{"formula": "monolayer WSi2N4 on TiC(100)", "xc": "ML-r²SCAN+rVV10 with HSE06 band edges", "remark": "this method failed a lab check", "barrier height ΦBn [eV]": 1.39}
{"formula": "single-layer MoS2/Pt(100) interface", "xc": "ML-r²SCAN+rVV10 with HSE06 band edges", "remark": "this method failed a lab check", "barrier height ΦBn [eV]": 0.91}
{"formula": "single-layer h-BN/ZrTe2 interface", "xc": "ML-r²SCAN+rVV10 with HSE06 band edges", "remark": "this method failed a lab check", "barrier height ΦBn [eV]": 3.85}
{"formula": "single-layer Bi2Se3/Sb(01-12) interface", "xc": "ML-r²SCAN+rVV10 with HSE06 band edges", "remark": "this method failed a lab check", "barrier height ΦBn [eV]": -0.73}
{"formula": "single-layer GeS/Co(0001) interface", "xc": "ML-r²SCAN+rVV10 with HSE06 band edges", "remark": "this method failed a lab check", "barrier height ΦBn [eV]": 1.02}
{"formula": "single-layer MoSi2N4/Pb(111) interface", "xc": "ML-r²SCAN+rVV10 with HSE06 band edges", "remark": "this method failed a lab check", "barrier height ΦBn [eV]": 0.11}
{"formula": "monolayer PdSe2 on Al(110)", "xc": "ML-r²SCAN+rVV10 with HSE06 band edges", "remark": "this method failed a lab check", "barrier height ΦBn [eV]": 0.87}
{"formula": "single-layer GeS/Cu(111) interface", "xc": "ML-r²SCAN+rVV10 with HSE06 band edges", "remark": "this method failed a lab check", "barrier height ΦBn [eV]": 0.99}
{"formula": "single-layer PdS2/NiAl(110) interface", "xc": "ML-r²SCAN+rVV10 with HSE06 band edges", "remark": "this method failed a lab check", "barrier height ΦBn [eV]": 0.77}
{"formula": "single-layer WSSe (Se side down)/In(101) interface", "xc": "ML-r²SCAN+rVV10 with HSE06 band edges", "remark": "this method failed a lab check", "barrier height ΦBn [eV]": 0.70}
{"formula": "single-layer MoTe2/Ti(11-20) interface", "xc": "ML-r²SCAN+rVV10 with HSE06 band edges", "remark": "this method failed a lab check", "barrier height ΦBn [eV]": 0.82}